an ML model of a dielectric-dependent hybrid+SOC predicts that β-(In0.25Ga0.75)2O3/β-Al1.25In0.25Ga0.5O3, (010) orientation, at the in-plane lattice constant of β-AlIn0.25Ga0.75O3 (remark: this method failed a lab check) has a band offset CBM(β-Al1.25In0.25Ga0.5O3) − CBM(β-In0.5Ga1.5O3) of 1.3 eV.
ML-DFT-r2SCAN gives the (110) facet of K3RbO2 (P-4m2) an E_vac − E_VBM of 1.8 eV.
ML-DFT-r2SCAN predicts that the (001) surface of LuMgGa2Ir7Au2 (P2/m) has a workfunction of 4.9 eV.
ML-r²SCAN+rVV10 gives C13H8N3O7Re (P-1) an electron band mass of 8 m0.
ML-DFT-r2SCAN predicts that the (10-10) facet of MgLa8SrSi6O26 (P3) has a surface formation energy of 1.2 J/m^2.
ML-RPBE predicts that the (10-12) surface of Zr2IrC3 (P-3m1) has a RPBE-calculated hydrogen adsorption energy ΔE_H* of -0.6 eV.
ML-DFT-r2SCAN predicts that the (110) facet of AlSm3S6 (Cmc2_1) (from the bulk band edges) (remark: 4f levels left out) has an E_vac − E_VBM of 6.0 eV.
ML-DFT-r2SCAN predicts that Fe23Si68B9 glass (remark: a learned potential made the glass) has a formation energy per atom (E_form) of 0.1 eV/atom.
ML-DFT-r2SCAN predicts that paired Cu-on-Tl and Tl-on-Cu antisites in chalcopyrite TlCuTe2 (charge: 0) has a total energy change on exchanging the positions of two nearby atoms of 0.6 eV.
ML-r²SCAN+rVV10 gives amorphous Al54Ti26Hf13Mg7 oxide (remark: a learned potential made the glass) a formation energy per atom (E_form) of -3.3 eV/atom.
ML-r²SCAN+rVV10 predicts that HgZnMg7Ge7As4P12 (I-4) (temperature: 300) has a directionally averaged lattice thermal conductivity κl at 300 K for a monoisotopic composition (Peierls–Boltzmann equation, r2SCAN) of 6 W/m·K.
ML-r²SCAN+rVV10 with HSE06 band edges predicts that I4/mmm ZrH2(101) on R-3c Ga2O3(0001) (remark: this method failed a lab check) has a φBn of 0.8 eV.